Predictions of a model fitted to DFT for known or invented materials (not simulated directly).

With ML-r2SCAN meta-GGA, we obtain for amorphous SiNO (atomic ratio Si:N:O = 89:6:5, 2.374 g/cm3) (remark: a learned potential made the glass) a static relative permittivity of 16.3. Calculations on amorphous GeSbTeSe (atomic ratio Ge:Sb:Te:Se = 20:30:23:27) with ML-r2SCAN meta-GGA (remark: a learned potential made the glass) yield a static relative permittivity of 31.6. Calculations on amorphous Si–Al–O–N (27.9 at.% Si, 13.1 at.% Al, 25.9 at.% O and 33 at.% N) with ML-r2SCAN meta-GGA (remark: a learned potential made the glass) yield a static relative permittivity of 7.8. With ML-r2SCAN meta-GGA, we obtain for amorphous Si86Al14 oxynitride with 51% N (remark: a learned potential made the glass) a static relative permittivity of 6.79. With ML-r2SCAN meta-GGA, we obtain for amorphous SbTeS (atomic ratio Sb:Te:S = 41:11:48) (remark: a learned potential made the glass) a static relative permittivity of 27.5. With ML-r2SCAN meta-GGA, we obtain for amorphous GaGeSe (atomic ratio Ga:Ge:Se = 21:44:35) (remark: a learned potential made the glass) a static relative permittivity of 18.1. With ML-r2SCAN meta-GGA, we obtain for amorphous FeTaC (atomic ratio Fe:Ta:C = 44:27:29, 3.587 g/cm3) (remark: a learned potential made the glass) a static relative permittivity of 13.7. Calculations on amorphous Al78Sr22 oxynitride with 41% N with ML-r2SCAN meta-GGA (remark: a learned potential made the glass) yield a static relative permittivity of 10.5. Calculations on amorphous Si50Fe38Zr12 oxynitride with 90% N with ML-r2SCAN meta-GGA (remark: a learned potential made the glass) yield a static relative permittivity of 14.1. Calculations on amorphous Ge14Se74Te12 with ML-r2SCAN meta-GGA (remark: a learned potential made the glass) yield a static relative permittivity of 10.6. With ML-r2SCAN meta-GGA, we obtain for amorphous TaCNO (atomic ratio Ta:C:N:O = 46:28:16:10, 2.743 g/cm3) (remark: a learned potential made the glass) a static relative permittivity of 16.5. With ML-r2SCAN meta-GGA, we obtain for amorphous Si89Li11 oxide (remark: a learned potential made the glass) a static relative permittivity of 4.31. With ML-r2SCAN meta-GGA, we obtain for amorphous In–Ga–Si–O (28.4 at.% In, 8.3 at.% Ga, 2.8 at.% Si and 60.6 at.% O) (remark: a learned potential made the glass) a static relative permittivity of 14.4. With ML-r2SCAN meta-GGA, we obtain for amorphous As15Se67Te18 (remark: a learned potential made the glass) a static relative permittivity of 14.4. Calculations on amorphous Ca54Al46 oxide with ML-r2SCAN meta-GGA (remark: a learned potential made the glass) yield a static relative permittivity of 10.9. With ML-r2SCAN meta-GGA, we obtain for amorphous GeSiTe (atomic ratio Ge:Si:Te = 30:22:48) (remark: a learned potential made the glass) a static relative permittivity of 18.8. With ML-r2SCAN meta-GGA, we obtain for amorphous TaTiFe (atomic ratio Ta:Ti:Fe = 49:30:21, 2.244 g/cm3) (remark: a learned potential made the glass) a static relative permittivity of 17.6. Calculations on amorphous GaGeSiTe (atomic ratio Ga:Ge:Si:Te = 10:45:14:31) with ML-r2SCAN meta-GGA (remark: a learned potential made the glass) yield a static relative permittivity of 20.4. Calculations on amorphous SbTeSe (atomic ratio Sb:Te:Se = 27:45:28) with ML-r2SCAN meta-GGA (remark: a learned potential made the glass) yield a static relative permittivity of 37.9. With ML-r2SCAN meta-GGA, we obtain for amorphous GaGeSe (atomic ratio Ga:Ge:Se = 14:38:48) (remark: a learned potential made the glass) a static relative permittivity of 19.2. With ML-r2SCAN meta-GGA, we obtain for amorphous Sb30Ag4Se57Te9 (remark: a learned potential made the glass) a static relative permittivity of 29.0. With ML-r2SCAN meta-GGA, we obtain for amorphous SiBOF (atomic ratio Si:B:O:F = 22:58:11:9, 2.638 g/cm3) (remark: a learned potential made the glass) a static relative permittivity of 16.8. Calculations on amorphous Ge–Y–O–N (23.4 at.% Ge, 16.9 at.% Y, 34.6 at.% O and 25.1 at.% N) with ML-r2SCAN meta-GGA (remark: a learned potential made the glass) yield a static relative permittivity of 15.1. With ML-r2SCAN meta-GGA, we obtain for amorphous Si73Co27 oxynitride with 6% N (remark: a learned potential made the glass) a static relative permittivity of 5.25. With ML-r2SCAN meta-GGA, we obtain for amorphous Zn–W–Si–Mg–O (16.7 at.% Zn, 9.3 at.% W, 7.4 at.% Si, 3.7 at.% Mg and 63 at.% O) (remark: a learned potential made the glass) a static relative permittivity of 9.9. With ML-r2SCAN meta-GGA, we obtain for amorphous Ge35As23Se30Te12 (remark: a learned potential made the glass) a static relative permittivity of 17.3. Calculations on amorphous Ta–Bi–Hf–Nb–O (17.3 at.% Ta, 8.2 at.% Bi, 3.5 at.% Hf, 2.5 at.% Nb and 68.6 at.% O) with ML-r2SCAN meta-GGA (remark: a learned potential made the glass) yield a static relative permittivity of 22.1. Calculations on amorphous Rh65Hf14Ti12Zr9 oxide with ML-r2SCAN meta-GGA (remark: a learned potential made the glass) yield a static relative permittivity of 18.4. Calculations on amorphous Y–Al–O (22 at.% Y, 18 at.% Al and 60 at.% O) with ML-r2SCAN meta-GGA (remark: a learned potential made the glass) yield a static relative permittivity of 14.2. With ML-r2SCAN meta-GGA, we obtain for amorphous Hf–Al–Zr–O (14.6 at.% Hf, 13.1 at.% Al, 7.8 at.% Zr and 64.5 at.% O) (remark: a learned potential made the glass) a static relative permittivity of 16.5. Calculations on amorphous Hf–Ta–Si–O (14.6 at.% Hf, 9.5 at.% Ta, 7.6 at.% Si and 68.3 at.% O) with ML-r2SCAN meta-GGA (remark: a learned potential made the glass) yield a static relative permittivity of 13.3. With ML-r2SCAN meta-GGA, we obtain for amorphous Al–Si–La–O (18.4 at.% Al, 15.8 at.% Si, 2.6 at.% La and 63.2 at.% O) (remark: a learned potential made the glass) a static relative permittivity of 7.20.